Estimated by a model fitted to DFT

the cubic PrH2(110)/cubic Al(100) interface was studied in estimated r2SCAN+rVV10, where its work of separation equals 1.26 J/m².

Within estimated r2SCAN+rVV10, I-4 Ni3P(110) on Pnnm RuSb2(010) (remark: this method failed a lab check: work of separation) is found to have a work of separation of 2.02 J/m².

Within estimated r2SCAN+rVV10, R-3m CdCN2(01-12) on R-3 BaSnF6(11-20) is found to have a work of separation of 0.51 J/m².

Within estimated r2SCAN+rVV10, the cubic Ni(100)/cubic PtP2(110) interface (remark: this method failed a lab check: work of separation) is found to have a work of separation of 3.8 J/m².

the monoclinic La2Si2O7(011)/cubic Si(100) interface was studied in estimated r2SCAN+rVV10, where its work of separation equals 0.96 J/m².

Within estimated r2SCAN+rVV10, the cubic YIr2(100)/tetragonal Zr3Si(110) interface is found to have a work of separation of 4.23 J/m².

Within estimated r2SCAN+rVV10, the tetragonal ZrAl3(001)/cubic NiAl(110) interface is found to have a work of separation of 3.01 J/m².

the cubic Al(110)/cubic RbAu(100) interface was studied in estimated r2SCAN+rVV10 (remark: this method failed a lab check: work of separation), where its work of separation equals 1.54 J/m².